Properties predicted by machine learning for real and hypothetical materials.

## AgTa0.25Nb0.75O3/KTaO3 heterostructure on K0.5Na0.5NbO3(001)
an ML model of a dielectric-dependent hybrid + spin-orbit coupling results
remark: this method failed a lab check
electron barrier from AgTa0.25Nb0.75O3 into KTaO3: 0.54 eV

## cubic GaSb (111)A/rhombohedral NaErS2 (10-14) heterointerface, lattice match 2
ML-r2SCAN+rVV10 with HSE06 band edges results
remark: 4f levels left out
hole barrier from GaSb into NaErS2: 2.45 eV

## YGaS3 (P6_3/mmc, No. 194), (10-10) facet
ML-r²SCAN results
ionization energy: 5.95 eV

## C9H15NOS (P-1, No. 2)
ML-r2SCAN+rVV10 results
estimated energy band gap: 3.82 eV

## Mn2Cu3Sn20Pt6Au4 (R-3m, No. 166)
ML-r²SCAN results
bulk modulus B_0: 91 GPa

## tetragonal BaMoO4 (001)/monoclinic BiScO3 (010) heterointerface
ML-r2SCAN+rVV10 with HSE06 band edges results
hole barrier from BaMoO4 into BiScO3: -1.48 eV

## NaErInGaP2S8 (P3m1, No. 156), (11-20) facet
ML-r2SCAN+rVV10 results
surface energy γ: 0.52 J/m²

## Nb3Al2 (P4_2/mnm, No. 136)
ML-r²SCAN results
resistivity ρ at 300 K: 34.0 micro-ohm cm